Calculated results with some random noise added

rutile SnO2, Ta_Sn-Zn_Sn pair; approximate HSE06; charge-conserving binding energy for Ta_Sn(+1) + Zn_Sn(-2) → Ta_Sn–Zn_Sn(-1): 1.38 eV
germanium, B at a site normally held by Ge next to substitutional Ga on the Ge site; approximate HSE06; binding energy (positive if they attract) (Fermi level at mid-gap): -0.43 eV
monoclinic HfO2 (space group P21/c), one Nb atom in place of a host Hf atom adjacent to the Sc-on-Hf substitution; approximate HSE06; binding energy (attraction positive) for Nb_Hf(+1) + Sc_Hf(-1) → Nb_Hf–Sc_Hf(0): 0.77 eV
HfZrO4 (space group Pc), single Ta atom replacing Hf directly beside the O vacancy, an ordered alloy; approximate HSE06; energy released by the reaction Ta_Hf(+1) + v_O(+2) → Ta_Hf–v_O(+3): 0.06 eV
monoclinic ZrO2 (space group P21/c), single O vacancy with Ti at a site normally held by Zr as its nearest neighbour; approximate HSE06; binding energy of the pair in charge state +1: 1.18 eV
cubic BN, Be on B's site next to a vacancy of B; approximate HSE06 (remark: Be_B–v_B can rearrange into a lower defect); energy released by the reaction Be_B(-1) + v_B(0) → Be_B–v_B(-1): -0.18 eV
fluorite CaF2, nearest-neighbor pair of a vacant F site and a La_Ca substitution; approximate HSE06 (remark: La_Ca–v_F(+2) is lower with its parts further apart); complex binding energy, La_Ca(+1) + v_F(+1) → La_Ca–v_F(+2): -1.05 eV
low quartz (SiO2), 1NN complex of B on the Si sublattice with Ga substituting for Si; approximate HSE06 (remark: the host may rearrange around B_Si–Ga_Si(0)); binding energy, neutral complex from neutral partners: 1.42 eV
silicon, Al substituting for Si with S at a site normally held by Si as its nearest neighbour; approximate HSE06; binding energy (positive if they attract) (between neutral defects): 2.07 eV
hexagonal La2O3, interstitial H with one Hf atom in place of a host La atom as its nearest neighbour; approximate HSE06; energy gain upon Hf_La(+1) + H_i(-1) → Hf_La–H_i(0): 0.3 eV
monoclinic Ga2O3, first-neighbour pair formed by Fe at a site normally held by Ga and Li at an interstitial site; approximate HSE06; binding energy (positive if they attract) (Fe_Ga(-1) + Li_i(+1) → Fe_Ga–Li_i(0)): 0.8 eV
wurtzite AlN, Li on Al's site next to Ti on Al's site; approximate HSE06; binding energy in the neutral charge state: 3.39 eV
alpha-Al2O3 (space group R-3c), F on O's site next to a vacancy of Al; approximate HSE06 (remark: v_Al can rearrange into a lower defect); reaction energy gain for F_O(+1) + v_Al(-3) → F_O–v_Al(-2): 1.53 eV
zinc-blende GaAs, nearest-neighbor pair of a missing arsenic atom and a tellurium atom occupying an arsenic site; approximate HSE06 (remark: the host may rearrange around Te_As–v_As(0); Te_As–v_As can rearrange into a lower defect; v_As can rearrange into a lower defect); charge-neutral pair binding energy: 1.43 eV
tungstenite (WS2) (space group P63/mmc), Ta occupying one W site adjacent to N on the S sublattice; approximate HSE06; equilibrium binding energy at the valence band's top: 0.39 eV
bixbyite Y2O3, Al substituting for Y directly beside an interstitial H atom; approximate HSE06; pair binding energy at total charge +2: 0.17 eV
MgO (space group Fm-3m), F_O-H_i pair; approximate HSE06; binding energy (positive if they attract) (F_O(+1) + H_i(-1) → F_O–H_i(0)): 1.88 eV
3C-SiC, single O atom replacing C next to a single N atom replacing C; approximate HSE06; binding energy (positive if they attract) (N_C(+1) + O_C(+1) → N_C–O_C(+2)): -0.53 eV
C (space group Fd-3m), Mg on the C sublattice adjacent to one B atom in place of a host C atom; approximate HSE06; binding energy (positive if they attract) (B_C(-1) + Mg_C(+1) + h⁺ → B_C–Mg_C(+1)): 3.03 eV
wurtzite BeO, complex of a vacancy left by a missing Be atom and an extra H atom between lattice sites at nearest-neighbour separation; approximate HSE06; stabilization energy of the pair in v_Be(-2) + H_i(-1) → v_Be–H_i(-3): -1.11 eV
zinc-blende CdTe (space group F-43m), As_Te substitution beside arsenic on the tellurium site; approximate HSE06; energy released by the reaction As_Te(-1) + As_Te(-1) → As_Te–As_Te(-2): 0 eV
wurtzite ZnO, substitutional F on the O sublattice paired with Ga in place of one Zn atom; approximate HSE06; binding energy (positive if they attract) (F_O(+1) + Ga_Zn(+1) → F_O–Ga_Zn(+2)): -0.93 eV
zinc-blende InP (space group F-43m), H interstitial next to an extra, interstitial H atom; approximate HSE06; fixed-charge binding energy for H_i(+1) + H_i(+1) → H_i–H_i(+2): -0.11 eV
crystalline InGaZnO4, with Ga and Zn ordered in rows, substitutional W on the In sublattice paired with a V_Zn vacancy; approximate HSE06; binding energy (positive if they attract) (W_In(+2) + v_Zn(-2) → W_In–v_Zn(0)): 1.65 eV
cubic Sc2O3 (space group Ia-3), nearest-neighbour configuration of Al substituting for Sc and Al on the Sc sublattice; approximate HSE06; complex binding energy for total charge +1: -0.09 eV
Si2N2O (space group Cmc21), V_Si-H_i complex; approximate HSE06 (remark: v_Si(-3) may not be converged; v_Si can rearrange into a lower defect); binding energy (attraction positive) for v_Si(-3) + H_i(+1) → v_Si–H_i(-2): 4.07 eV
bixbyite In2O3, single N atom replacing O and the H_i defect on neighbouring sites; approximate HSE06; charge-neutral pair binding energy: 2.31 eV
wurtzite GaN (space group P63mc), Ca on the Ga sublattice in the first coordination shell of the In-on-Ga substitution; approximate HSE06; binding energy (positive if they attract) (Ca_Ga(0) + In_Ga(0) → Ca_Ga–In_Ga(0)): 0.01 eV
SiGe, ordered as zinc blende (the real alloy is random), nearest-neighbour pair of an empty Ge lattice site and P substituting for Si; approximate HSE06 (remark: P_Si–v_Ge(0) can rearrange into a lower defect; P_Si(+1) can rearrange into a lower defect; v_Ge(0) can rearrange into a lower defect); neutral complex dissociation energy: 1.06 eV
anatase TiO2, complex of Nb replacing a Ti atom and a vacant Ti site; approximate HSE06 (remark: the host may rearrange around Nb_Ti–v_Ti(+1); the host may rearrange around v_Ti(0)); binding energy (positive if they attract) (Nb_Ti(+1) + v_Ti(0) → Nb_Ti–v_Ti(+1)): 0.49 eV
β-Si3N4, B at a site normally held by Si with a vacancy left by a missing N atom as its nearest neighbour; approximate HSE06; binding energy (positive if they attract) (between neutral defects): 4.54 eV
tetragonal GeO2, complex of Si replacing a Ge atom and a vacant O site; approximate HSE06; binding energy (positive if they attract) (Si_Ge(0) + v_O(+2) → Si_Ge–v_O(+2)): 0.63 eV